Calculated results with some random noise added

With approximate HSE06 hybrid DFT, we obtain for the titanium-zirconium pair (Ti(Hf)–Zr(Hf)) in polar orthorhombic hafnium dioxide (Pca2_1) a transition level above valence band (-1/-2) of 4.94 eV.